Approximate values: calculated results with some random noise added.

At the approximate DFT-HSE06 level, the binding energy Eb for Sc_Al× + Sc_Al× → (Sc_Al-Sc_Al)× (positive if bound) for scandium replacing aluminum adjacent to scandium replacing aluminum in wurtzite aluminum nitride (P6_3mc) is about 0.00 eV.
Evaluating the Ec(PbTiO3) - Ec(ZnGa2O4) for a P4mm lead titanate (210)/Fd-3m zinc gallate (100) stack with approximate r2SCAN+rVV10 with HSE06 band edges gives about 0.5 eV.
For a P4/nmm lanthanum copper oxyselenide (100)/I4/mmm OsAl2 (110) stack, the approximate r2SCAN+rVV10 with HSE06 band edges Ev(LaCuOSe) - Ev(OsAl2) is -1.0 eV.
Turning to Bi in place of N at the interface of Al0.25Ga0.75N on GaN(0001) (2.85×10¹⁴ per cm²), the approximate DFT-r2SCAN relative energy (N-site substitution in the 6th GaN atomic layer vs. main interfacial site) amounts to 0.0 eV.
For P6_3/mmc titanium silicon carbide (0001) on a P-4m2 AlGaAs2 (112) [zincblende (110)] substrate (remark: this method failed a lab check: a barrier's change between two metals on one substrate), approximate r2SCAN+rVV10 with HSE06 band edges gives the φBp as 1.22 eV.
Approximate r2SCAN (VASP, unrelaxed) puts the change in electron Schottky barrier height for the Se-doped a-Ti0.50(Si,Ge)0.50 contact on Si0.5Ge0.5 (wide sample 3, dopant on Ge site 6 in layer 1, coordination 3 Ti + 3 Ge + 2 Si) at -0.1 eV.
Approximate r2SCAN+rVV10 with HSE06 band edges puts the Ec(ZnTe) - Ec(MoS2) for a F-43m zinc telluride (111)B/R3m molybdenum disulfide (0001) stack at about 1.27 eV.
The approximate HSE06 (VASP, unrelaxed) change in electron Schottky barrier height for Se substituting for Ge in the amorphous layer at the Ti0.50(Si,Ge)0.50/Si0.5Ge0.5 interface (site 3, coordinated by 4 Ti and 3 Si, wide sample 3) is about -0.2 eV.
For In0.4375Al0.5625As0.4375Sb0.5625/In0.6875Ga0.3125As0.625Sb0.375 on GaSb(001), we find the approximate HSE06 with spin–orbit coupling Ev(In0.4375Al0.5625As0.4375Sb0.5625) - Ev(In0.6875Ga0.3125As0.625Sb0.375) to be -0.18 eV.
For As for Si in plane 5 (site 1, with 4 Si as neighbours) at a contact of amorphous Ti0.50Si0.50 on Si, sample 14, the approximate HSE06 with spin–orbit coupling change in electron Schottky barrier height is -0.93 eV.
We consider F-43m ScPdSb(110) on Imma Zn2SnO4(100) [spinel (110)], for which the approximate r2SCAN+rVV10 W_sep is 1.90 J m⁻².
The short answer is that the approximate DFT-r2SCAN energy of segregation from the germanium interior to the interface for the Ge/Si(110) heterojunction with P on an interfacial Ge or Si site (at a coverage of 0.8 × 10¹⁴ atoms cm⁻²) is about -0.04 eV.
If you need the energy per unit area to separate the interface into unrelaxed slabs for monolayer PtSe2 on NiTe2, approximate r2SCAN+rVV10 gives 0.30 J m⁻².
